Estimates, from a fitted model

# ML-estimated electron affinity [eV]; ML-estimated modulus of rigidity [gigapascals]; ML-estimated energy of formation [eV atom⁻¹]; ML-estimated volume per atom [Å³]; ML-estimated coefficient of thermal conductivity [W/(cm K)]
ScI3 = 3.81 9.2 -1.40 38.3 0.0124
LiSnCl3 = 2.86 7.7 -1.49 25.1 0.0070
ZnTiCa₄Br₂N₄ = 2.30 35.8 -1.50 18.04 0.0226
cesium phosphide (CsP) = 1.32 7.5 -0.55 35.5 0.0090
ReS4Ag = 4.42 18.0 -0.32 19.81 0.0209
OH6NSnCl3 = 2.80 7.8 -0.79 14.32 0.0068
aluminum indium nitride (Al₀.₈₆In₀.₁₄N) = 2.16 112 -1.40 11.05 0.155
zinc cadmium phosphide (Zn₂.₈₅Cd₀.₁₅P₂) = 3.58 35.4 -0.35 18.73 0.0297